FrRb(O2)2 (space group C2/m), (11-2) surface by ML-PBEsol => surface energy 0.11 J/m^2
LaGaGe (111) (space group P4/nmm, No. 129) by ML-PBEsol => surface energy 0.74 J/m^2
Sr16CrSi7O32 (space group P1), (010) surface by ML-r2SCAN => surface energy 0.89 J/m^2
K$_{8}$PbTe$_{6}$ (001) (space group I$\bar{4}$2m, No. 121) by ML-r²SCAN+rVV10 => surface energy 0.26 J/m^2
K$_{3}$AgBeP$_{2}$ (110) (space group Pc, No. 7) by ML-r2SCAN => surface energy 0.36 J/m^2
TlSbSe$_{2}$ (010) (space group C2/c, No. 15) by ML-r2SCAN => surface energy 0.14 J/m^2
Pt12Cu8Be (space group C2/m), (001) surface by ML-r2SCAN => surface energy 1.45 J/m^2
Y2Zn17 (space group R-3m), (11-20) surface by ML-r2SCAN => surface energy 1.29 J/m^2